Estimates from a network trained on simulations

When orthorhombic ScTiRhO2 (space group Pbam) is calculated with ML-r2SCAN, the Young's modulus of elasticity is 194 GPa.